Rough figures, taken from calculations and perturbed at random.

Approximate PBE0 | Mg on Hf's site next to interstitial Li in monoclinic HfO2 (P21/c) (remark: at or just beyond a band edge in HSE06) | double acceptor level (-1/-2) above Ev | 5.5 eV
With exchange and correlation described by approximate HSE06, the migration energy (Em) for three-dimensional transport for La migration by the vacancy mechanism in InP (F-43m, zinc-blende, on In's site, paired with a vacancy of In, charge -3) (remark: The r2SCAN search in 216 sites also met a path whose top is at only about 1.9 eV) is 2.48 eV.
With the approximate HSE06 functional, the metastable acceptor level (0/-1) below Ec for F on O's site next to Si on Sc's site in cubic Sc2O3 (Ia-3) works out to 0.4 eV.
This section concerns the junction between InP and In₀.₆₂₅Al₀.₃₇₅As₀.₈₇₅P₀.₁₂₅ on a (001) InP substrate, whose electron barrier from InP into In₀.₆₂₅Al₀.₃₇₅As₀.₈₇₅P₀.₁₂₅ in approximate HSE06 with spin–orbit coupling is 0.1 eV.
